However they are worded, all statements below give machine-learned estimates of the named method's results, not calculations or measurements. Some random noise has been added.

ML-r²SCAN predicts the segregation energy (best interface site versus semiconductor bulk, negative values favour pile-up) for an extra O atom between lattice sites sitting between the amorphous La<sub>2</sub>O<sub>3</sub> film and the Ge(001) surface (remark: an idealized interface; a learned potential made the glass) to be about -0.80 eV.
The value we adopt for the ML-r²SCAN solute segregation energy (energy with the dopant at its preferred interface site less that with it in the semiconductor) of a substitutional N atom at the interface of amorphous Ti<sub>0.8</sub>B<sub>0.2</sub>O<sub>1.63</sub>N<sub>0.18</sub> on SiGe(001) (remark: an idealized interface; a learned potential made the glass) is about -2.1 eV.
When As on a host lattice site at the buried interface of V (bcc)-covered SiGe(110) (remark: an idealized interface) is treated with ML-r²SCAN, the interface segregation energy (lowest-energy interface site minus semiconductor bulk site) is about -1.2 eV.
Method: ML-r²SCAN; property: best-site segregation energy (interface minus semiconductor interior); structure: interstitial W at the amorphous Y<sub>0.6</sub>B<sub>0.4</sub>O<sub>1.5</sub>/Si(001) interface (remark: an idealized interface; a learned potential made the glass); value: 0.2 eV.
As for one Mn atom in an interstitial position in the interfacial region of V/SiGe(110) (remark: an idealized interface), the minimum segregation energy (interface minus semiconductor interior, at the most favourable site) with ML-r²SCAN comes out at -3.1 eV.
For a single Ru interstitial placed at the amorphous Al<sub>0.6</sub>Ti<sub>0.4</sub>O<sub>1.7</sub>-on-Si(001) interface (remark: an idealized interface; a learned potential made the glass), the interfacial segregation energy at the ML-r²SCAN level of theory is about -0.7 eV.
Turning to substitutional Te on the Si site located at the Si(111)/Hf<sub>3</sub>Si<sub>2</sub> boundary (remark: an idealized interface), the ML-r²SCAN interface segregation energy (lowest-energy interface site minus semiconductor bulk site) amounts to -1.6 eV.
As for Se at a site normally held by Ge placed at the Pt<sub>2</sub>Sn<sub>3</sub>-on-Ge(110) interface (remark: an idealized interface), the segregation energy per dopant atom with ML-r²SCAN comes out at -2.42 eV.
According to ML-r²SCAN, the solute segregation energy (energy with the dopant at its preferred interface site less that with it in the semiconductor) for a substitutional P atom at the Mo<sub>3</sub>Si/Si(111) interface (remark: an idealized interface) equals about -0.7 eV.
Evaluating the interfacial segregation energy for substitutional Al on the Si site located at the SiGe(001)/NbSi<sub>2</sub> boundary (remark: an idealized interface) with ML-r²SCAN gives -0.9 eV.
The short answer is that the ML-r²SCAN segregation energy (negative when the best interface site is more stable than a site inside the semiconductor) for the Ag interstitial at the Si(001) face beneath a layer of amorphous Al<sub>0.6</sub>Si<sub>0.4</sub>O<sub>1.7</sub> (remark: an idealized interface; a learned potential made the glass) is -1.2 eV.
The ML-r²SCAN data give the interface segregation energy (lowest-energy interface site minus semiconductor bulk site) for the Zn interstitial at the interface of V<sub>3</sub>Ge (relaxed from COD 1538974) on Ge(110) (remark: an idealized interface) as -2.03 eV.
The ML-r²SCAN data give the segregation energy (dopant energy at the best interface site minus that inside the semiconductor) for Ti at an interstitial site at an interface site in the PdGe/Si(001) stack (remark: an idealized interface) as -2.04 eV.
The ML-r²SCAN number for the interface segregation energy of one Mg atom in place of a host Ge atom in the interfacial region of Ni<sub>2</sub>Si (Co2Si type)/Ge(111) (remark: an idealized interface) is -2.46 eV.
System: an interstitial O atom sitting between the Ga (α-gallium) film and the Si(110) surface (remark: an idealized interface); functional: ML-r²SCAN; solute segregation energy (energy with the dopant at its preferred interface site less that with it in the semiconductor): -0.4 eV.
The ML-r²SCAN segregation energy (negative when the best interface site is more stable than a site inside the semiconductor) for C occupying one Si site at the interface between amorphous Hf<sub>2</sub>La<sub>2</sub>O<sub>7</sub> and Si(001) (remark: an idealized interface; a learned potential made the glass) is -0.7 eV.
